Estimated by a model fitted to DFT

formula, space group, case, functional, remark, result
wurtzite GaN, P63mc, In_Ga-Sn_Ga complex, ML-HSE06, -, binding energy for all-neutral constituents -0.02 eV
monoclinic ZrO2, -, Ba_Zr-K_i complex, ML-estimated HSE06, shallow levels aren't counted, +1/-1 thermodynamic level (from VBM) 1.45 eV
monoclinic HfO2, -, nearest-neighbour configuration of P substituting for O and Si on the Hf sublattice, ML-predicted HSE06, -, E_B (neutral) 1.89 eV
α-Al2O3, -, nearest-neighbor pair of Hf at an Al site and a Be_Al substitution, surrogate HSE06, -, "complex binding energy, Be_Al(-1) + Hf_Al(+1) → Be_Al–Hf_Al(0) 0.83 eV"
β-Ga2O3, C2/m, Sn on Ga's site next to Te on O's site, estimated HSE06, -, binding energy of the neutral pair -0.12 eV
SiO2, -, "interstitial C atom [+2], α-quartz", ML-predicted r2SCAN, -, rate-limiting migration barrier 1.25 eV
4H-SiC, -, interstitially diffusing S in charge state -2, ML-r2SCAN, -, migration energy 1.7 eV
alpha-quartz GeO2, P3121, N on O's site next to Nb on Ge's site, ML-estimated HSE06, shallow levels aren't counted, ε(+2/+1) referenced to the valence band edge 0.78 eV
β-Si3N4, -, Li on the Si site next to a Zn atom occupying a Si site, estimated HSE06, -, complex binding energy for total charge -5 -2.57 eV